- GaSb/Hg0.5Cd0.5Se on InAs0.9375Sb0.0625(110): ML-HSE06 + spin-orbit coupling (remark: this method failed a lab check) electron barrier from the first layer into the second -1.05 eV
- interface of Zn₀.₀₆₂₅Mg₀.₉₃₇₅S₀.₀₆₂₅Se₀.₉₃₇₅ with CdS, (001) orientation, at the in-plane lattice constant of ZnSe: ML-HSE06 + spin-orbit coupling (remark: this method failed a lab check) electron barrier from the first layer into the second -1.21 eV
- interface of Mg₀.₅₆₂₅Hg₀.₄₃₇₅Te with Cd₀.₉₃₇₅Zn₀.₀₆₂₅Te, (001) orientation, at the in-plane lattice constant of CdTe: ML-HSE06 + spin-orbit coupling (remark: this method failed a lab check) electron barrier from the first layer into the second 0.08 eV
- GaSb/In0.875Ga0.125As0.8125Sb0.1875 on GaAs(001): ML-HSE06 + spin-orbit coupling (remark: this method failed a lab check) electron barrier from the first layer into the second -0.66 eV
- Al0.6875Ga0.3125N/In0.1875Al0.8125N on InN(0001): ML-HSE06 + spin-orbit coupling (remark: this method failed a lab check) electron barrier from the first layer into the second -0.17 eV
- InAs0.125P0.875/GaSb on InP(001): ML-HSE06 + spin-orbit coupling (remark: this method failed a lab check) electron barrier from the first layer into the second 0.61 eV
- interface of ZnTe₀.₅S₀.₅ with GaP₀.₅₆₂₅As₀.₄₃₇₅, (001) orientation, at the in-plane lattice constant of CdSe₀.₈₇₅Te₀.₁₂₅: ML-HSE06 + spin-orbit coupling (remark: this method failed a lab check) electron barrier from the first layer into the second -0.51 eV
- interface of In₀.₂₅Ga₀.₇₅As₀.₁₈₇₅P₀.₈₁₂₅ with Ga₀.₆₂₅In₀.₃₇₅P, (001) orientation, at the in-plane lattice constant of GaAs: ML-HSE06 + spin-orbit coupling (remark: this method failed a lab check) electron barrier from the first layer into the second 0.01 eV
- interface of AlAs with Al₀.₃₇₅In₀.₆₂₅P, (110) orientation, at the in-plane lattice constant of InP₀.₉₃₇₅Sb₀.₀₆₂₅: ML-HSE06 + spin-orbit coupling (remark: this method failed a lab check) electron barrier from the first layer into the second -0.15 eV
- interface of In₀.₂₅Ga₀.₇₅As₀.₆₈₇₅Sb₀.₃₁₂₅ with GaSb₀.₈₁₂₅P₀.₁₈₇₅, (001) orientation, at the in-plane lattice constant of InAs: ML-HSE06 + spin-orbit coupling (remark: this method failed a lab check) electron barrier from the first layer into the second 0.49 eV
- interface of Hg₀.₂₅Zn₀.₅₆₂₅Cd₀.₁₈₇₅Se₀.₄₃₇₅Te₀.₅₆₂₅ with InAs, (001) orientation, at the in-plane lattice constant of InAs: ML-HSE06 + spin-orbit coupling (remark: this method failed a lab check) electron barrier from the first layer into the second -0.59 eV
- In0.1875Ga0.8125As0.625Sb0.375/InAs0.25P0.75 on AlAs0.55Sb0.45(001): ML-HSE06 + spin-orbit coupling (remark: this method failed a lab check) electron barrier from the first layer into the second -0.08 eV